Within ML-r²SCAN+rVV10, TlIn2NpBr6 (space group P21/c) is found to have a crystallographic density Dx of 5.32 g cm⁻³.
Within ML-DFT-r2SCAN, Fe2B3NiGaGe (space group R3m) is found to have a crystallographic density Dx of 7.01 g cm⁻³.
Within ML-r²SCAN+U, triclinic cobalt niobium fluoride CoNbF6 (space group P-1, No. 2) is found to have a crystallographic density Dx of 3.95 g cm⁻³.
Within ML-r²SCAN+U, AlF3 (space group P21/c) is found to have a crystallographic density Dx of 3.09 g cm⁻³.
monoclinic potassium thorium telluride K2ThTe3 (space group C2/c, No. 15) was studied in ML-HSEsol, where its crystallographic density Dx equals 5.02 g cm⁻³.
Within ML-r²SCAN+rVV10, orthorhombic Sn3O2(SeO3) (space group Cmc21, No. 36) is found to have a crystallographic density Dx of 6.36 g cm⁻³.
Within ML-r²SCAN+rVV10, rhombohedral KBO3 (space group R-3, No. 148) is found to have a crystallographic density Dx of 2.45 g cm⁻³.
tetragonal Sr5Sn2Bi intermetallic (space group I4/mcm, No. 140) was studied in ML-r²SCAN+rVV10, where its crystallographic density Dx equals 4.89 g cm⁻³.